Estimates, from a fitted model

# ML-estimated band gap [electronvolts]
Ge0.9977Bi0.0023O2: 4.7
ErCl2.97Br0.03: 6.3
GaLa4SbS9: 2.3
HgSrGeS4: 3.0
FePS0.8O0.2: 0.22
Ba3LaTmO6: 4.4
Ba2CaSeO6: 3.8
Nd0.03Pb0.97Se: 0.27
BaAlSc0.1Ga0.9O4: 5.6
DyTeCl: 2.0
PPdO (No. 60): 1.7
NbNiLiO4: 3.0
ZnK2Si2S6: 3.8
Ga3Sb4As: 0.52
Ag3Sb0.97As0.03S3 (No. 161): 1.9
B0.99C0.01N3Cl2: 5.0
Pm-3m CsSnH2Br: 3.7
Ge0.02TePb0.98: 0.30
TlP2I7: 2.0
SrK2Ti6O14: 3.1
InDy3Se6 (No. 36): 1.9
Ge2.94Sn0.06PO4F3: 4.9
Cs2SnBr4.23Cl1.77 (No. 225): 3.3
GaAs0.95Sb0.05: 1.2